Estimates for ideal, clean interfaces

| Formula | Method | Remark | Work of separation [J/m2] |
|---|---|---|---|
| C15 LuIr<sub>2</sub>(100)/cubic Xe(110) stack | estimated r2SCAN+rVV10 | this method failed a lab check: work of separation | 0.3 |
| Pm-3n Nb3Au(111) on I-42d CuPN2(110) | estimated r2SCAN+rVV10 | this method failed a lab check: work of separation | 3.6 |
| tetragonal SrWO<sub>4</sub>(101)/scheelite CaWO<sub>4</sub>(101) stack | estimated r2SCAN+rVV10 | - | 1.4 |
| Ag(001)/ZnF<sub>2</sub>(100) | estimated r2SCAN+rVV10 | this method has passed no lab check, and failed one on pairs that react | 0.5 |